Surrogate-model predictions

formula & theory & remark & interfacial work of separation [J/m²] \\
\hline
Pd3P2S8(0001) covered by ZrSiS(001) & ML-predicted r²SCAN+rVV10 & this method failed a lab check: work of separation & 0.17 \\
Ni2In3(01-11) covered by Ti4O5(001) & ML-predicted r²SCAN+rVV10 & - & 1.49 \\
NiSi2(111) covered by Sc5Ge3(0001) & ML-predicted r²SCAN+rVV10 & - & 2.77 \\
Fm-3m SnTe(100) on Fm-3m KI(100) & ML-predicted r²SCAN+rVV10 & - & 0.21 \\
Ti2AlC(0001) covered by Fe3C(010) & ML-predicted r²SCAN+rVV10 & - & 4.36 \\
Xe(100) covered by LaMg2(100) & ML-predicted r²SCAN+rVV10 & this method failed a lab check: work of separation & 0.17 \\
LaZn(111) covered by SrPd2(111) & ML-predicted r²SCAN+rVV10 & - & 2.45 \\
ZnGeAs2(100) covered by Si(100) & ML-predicted r²SCAN+rVV10 & - & 1.65 \\
Pa-3 MgTe2(100) on P21/m TiS3(10-1) & ML-predicted r²SCAN+rVV10 & - & 0.33 \\
AgI(110) covered by ZrB2(10-11) & ML-predicted r²SCAN+rVV10 & this method failed a lab check: work of separation & 1.15 \\
TiSe2(0001) covered by Co2FeAl(111) & ML-predicted r²SCAN+rVV10 & - & 1.61 \\
YSe(100) covered by YNi2(100) & ML-predicted r²SCAN+rVV10 & - & 1.66 \\